{"compound": "MnTe(0001) on top of hexagonal MoTe2(0001)", "method": "ML-r2SCAN+rVV10 with HSE06 band edges", "valence-band edge of MnTe above that of MoTe2 [eV]": -0.37}
{"compound": "epsilon carbide (Fe3C)", "system": "(11-22) facet", "method": "ML-RPBE", "ΔE_N (RPBE) [eV]": -0.59}
{"compound": "SiO2/HfO2 (amorphous, dipole layer: Sn oxide, cation dose: 10.9×10¹⁴/cm²)", "method": "ML-r2SCAN meta-GGA", "remark": "a learned potential made the glass; this method failed a lab check; the HfO2 is largely crystalline", "threshold-voltage change (ΔVTH) [V]": -0.016}
{"compound": "Sr11Sc2Si10", "space_group": "C2/m, No. 12", "system": "neutral vacancy on the Sr sublattice, Sr-rich limit", "method": "ML-r2SCAN meta-GGA", "defect formation enthalpy ΔHf [eV]": 1.59}
{"compound": "Ge/Si1−xGex (x = 0.1875) heterojunction, pseudomorphic on Ge(110)", "method": "ML-HSE06+SOC", "remark": "this method failed a lab check", "valence-band edge of Ge above that of Si0.8125Ge0.1875 [eV]": 0.47}
{"compound": "amorphous Ge18S66Sb16", "method": "an ML model of a learned potential", "mass density ρm [g/cm3]": 3.13}
{"compound": "a-Al0.42Mg0.3Si0.28Ox", "method": "ML-r2SCAN meta-GGA", "remark": "a learned potential made the glass", "ΔE_form [eV atom⁻¹]": -3.00}
{"compound": "1L PdSe2 contacted by Pd(100)", "method": "ML-r2SCAN+rVV10 with HSE06 band edges", "remark": "this method failed a lab check", "n-type barrier height [eV]": 0.98}
{"compound": "TaPd2 on InP(001)", "method": "ML-r2SCAN meta-GGA", "interface energy per unit area [J/m2]": 0.37}
{"compound": "FeSc2SeS3", "space_group": "Cm, No. 8", "method": "ML-r2SCAN+U and HSE06", "static k value": 18.1}
{"compound": "Ru dissolved in Co (hcp) at 550 K", "method": "ML-r2SCAN meta-GGA", "ΔG_seg at grain boundaries [eV]": -0.20}
{"compound": "SiO2/largely disordered TiLa interface", "method": "ML-r2SCAN meta-GGA", "remark": "a learned potential made the glass; this method failed a lab check", "Φm,eff [eV]": 3.00}